These calculated values have been blurred a little, so none is exact.

The approximate r2SCAN+rVV10 with HSE06 band edges prediction for the n-type SBH of the Ir(111)/ZnO(112̄0) (wurtzite type) interface is about 0.58 eV.
What does approximate r²SCAN give for the solute–vacancy binding energy Eb (Eb > 0 for attraction) of Zr migration by the vacancy mechanism in Ta (Im-3m, bcc, on Ta's site, paired with a vacancy of Ta)? about 0.59 eV.
The barrier height for holes going from Al₀.₃₇₅Ga₀.₆₂₅As₀.₆₂₅P₀.₃₇₅ to In₀.₃₇₅Ga₀.₆₂₅As₀.₃₁₂₅P₀.₆₈₇₅ for Al0.375Ga0.625As0.625P0.375/In0.375Ga0.625As0.3125P0.6875 on GaAs(001), according to approximate HSE06 + SOC, is about 0.1 eV.
In this work, the partition energy in In₀.₅Ga₀.₅As relative to InP for S in place of As or P at the interface of In0.5Ga0.5As on InP(001) (1.43×10¹⁴ per cm²) at the approximate HSE06 level is 0.05 eV.
[approximate HSE06] The association energy for EF at the VBM (positive = bound) for the complex formed by a phosphorus-on-silicon substitution and a vanadium-on-silicon substitution in 4H-SiC (P6₃mc, no. 186) is -0.74 eV.
The approximate r2SCAN+rVV10 functional places the work of separation for LiBr(110) deposited on ZnPtF₆(011̄2) at 0.45 J/m^2.
With exchange and correlation described by approximate r²SCAN, the bulk-to-interface segregation energy ΔE_seg (Si₀.₅Ge₀.₅ bulk reference) for magnesium occupying Ge or Si lattice sites at the interface of Si₀.₅Ge₀.₅ on (001)-oriented silicon (0.84·10¹⁴ at./cm²) (remark: the alloy is an ordered stand-in) is about 0.11 eV.
Modelling the complex formed by a copper-on-zinc substitution and a silicon-on-zinc substitution in wurtzite ZnO with approximate HSE06, one finds that the association energy for neutral defects (positive = bound) is 1.00 eV.
The table lists the approximate r2SCAN+rVV10 work of separation for the Cu(001)/MgSiN₂(100) (β-NaFeO2 type) interface (remark: this method failed its lab check) as 2.33 J/m^2.
